ML-r2SCAN gives amorphous Si49Mg20Zr18B13 oxynitride with 38% N (remark: a learned potential made the glass) a low-frequency dielectric constant of 9.8.
an ML model of a dielectric-dependent hybrid + spin-orbit coupling predicts that the β-AlGaO3–β-(AlxIn1−x)2O3 (x = 0.75) heterointerface (substrate: β-Ga2O3(−201)) (remark: this method failed a lab check) has a valence band offset (β-AlGaO3 relative to β-Al1.5In0.5O3) of -0.14 eV.
ML-r²SCAN+rVV10 predicts that the PtTeSe bilayer (remark: this method failed a lab check) has a W_sep of 0.387 J/m^2.
ML-r²SCAN+rVV10 predicts that a-Si–Al–O–N (33.6 at.% Si, 5.9 at.% Al, 29 at.% O and 31.4 at.% N) (remark: a learned potential made the glass) has an E of 173 GPa.
ML-r²SCAN+rVV10 with HSE06 band edges gives Cl replacing S (Cl_S) in BS2 (space group P2_1/c) (remark: further charges may be stable) a donor level (+/0) above E_v of 0.91 eV.
ML-r²SCAN+rVV10 gives a film of MoO3 (100) on Au (111) (remark: this method failed a lab check) an ideal work of separation of 0.56 J/m^2.
ML-r²SCAN+rVV10 gives the (201) surface of Fe2CuPt (space group P4/mmm) a surface energy of 2.34 J/m^2.
ML-r²SCAN+rVV10 with HSE06 band edges predicts that a film of BP (111)B on orthorhombic BaTiO3 (010) has a valence band offset (BP relative to BaTiO3) of 2.89 eV.
ML-r2SCAN predicts that the (101) face of GdAl(BO3)2 (space group Ibam) (from the bulk band edges) has a valence band maximum below the vacuum level of 7.27 eV.
ML-r2SCAN gives SrIn2SiP4 (space group I-42m) a G of 25.2 GPa.
ML-r²SCAN+rVV10 on a learned potential's paths predicts that Ba vacancy hopping in orthorhombic antiperovskite Ba3SiO (ion charge: 2, path: the easiest) has a barrier height for migration of 0.46 eV.
ML-r2SCAN gives yttrium iron boride (Y2FeB6) (space group Pbam) a G of 190 GPa.